Estimated by a model fitted to DFT

R3m molybdenum disulfide (0001) covered by I4/mmm TaNi2 (001)
functional: ML-r²SCAN+rVV10
remark: this method failed a lab check: work of separation
work of separation: 1.6 J/m²

P6_3/mmc MgMoN2 (10-12) covered by R32 trinickel diselenide (10-11)
functional: ML-r²SCAN+rVV10
remark: this method failed a lab check: work of separation
work of separation: 1.05 J/m²

Fd-3m NdMg2(111) on I4/mcm Hf2Ge(211)
functional: ML-r²SCAN+rVV10
work of separation: 2.4 J/m²

P-62m CaAgAs (10-10) covered by F-43m cadmium sulfide (111)A
functional: ML-r²SCAN+rVV10
work of separation: 1.26 J/m²

molybdenum dioxide (100)–potassium (110) interface
functional: ML-r²SCAN+rVV10
remark: this method has passed no lab check, and failed one on pairs that react
work of separation: 1.05 J/m²

Pm-3m SrHg (100) covered by P4/mmm MnGa (001)
functional: ML-r²SCAN+rVV10
work of separation: 2.31 J/m²

Fm-3m calcium fluoride (110) covered by I4/mcm dizirconium silicide (101)
functional: ML-r²SCAN+rVV10
remark: this method failed a lab check: work of separation
work of separation: 1 J/m²

P6_3/mmc carbon (0001) covered by I-4 trinickel phosphide (100)
functional: ML-r²SCAN+rVV10
work of separation: 0.73 J/m²

Fm-3m manganese sulfide (100) covered by Pm-3m Sr3BiN (110)
functional: ML-r²SCAN+rVV10
work of separation: 0.75 J/m²

P6_3/mmc osmium (10-10) covered by R-3 Mo3Te4 (10-11)
functional: ML-r²SCAN+rVV10
work of separation: 2.02 J/m²

Pm-3m trinickel silicide (111) covered by Fm-3m cobalt (100)
functional: ML-r²SCAN+rVV10
work of separation: 4.27 J/m²

Fd-3m ZrW2(100) on P42/n Zr3Si(100)
functional: ML-r²SCAN+rVV10
work of separation: 4.7 J/m²